A machine-learned model estimated all of the following values to approximate the stated functional; they are not calculations or measurements. Some random noise has been added.

We report the ML-estimated r2SCAN separation energy per unit area (after relaxation, impurity kept on the side that minimizes the energy) for the CuZn(110)/CoSi2(111) (fluorite structure) junction incorporating 2.0 atoms of F per square nanometre (remark: not checked against measurements) as 1.29 J/m².
The interface segregation energy for substitutional Sn at an interface site in the CuAl2/Si(001) stack (remark: an idealized interface), according to ML-estimated r2SCAN, is -0.8 eV.
According to ML-estimated r2SCAN, the best-site segregation energy (interface minus semiconductor interior) for an extra Ag atom between lattice sites at the interface that Ge(001) forms with Ni3Ge (Cu3Au type) (remark: an idealized interface) equals -2.13 eV.
When an interface holding N impurities at 4.0e14 cm⁻² between Ti(0001) and ScN(001) (rock salt structure) (remark: this method failed its lab check) is treated with ML-estimated r2SCAN+rVV10, the work of separation (relaxed, with the impurity staying on whichever surface gives the lower energy) is about 3.0 J/m2.
For the segregation energy per atom (most stable interface position minus a position inside the semiconductor) of F at an interstitial site at the boundary between Si(001) and a film of amorphous SiO1.22N0.52 (remark: an idealized interface; a learned potential made the glass), ML-estimated r2SCAN yields about -3.3 eV.
